At the ML-HSE06 level, Ac3Ag3CaTe7 [R3m] shows an estimated band gap E_g of 1.88 eV. At the ML-HSE06 level, Ti2Mn2Se5S [C2/m] shows an estimated band gap E_g of 0.00 eV. According to ML-DD-r²SCANH, LiO6TaTe [P2] has an estimated band gap E_g of 5.49 eV. At the ML-HSE06 level, Ca3Cu6O12Rh2 [Cm] shows an estimated band gap E_g of 2.11 eV.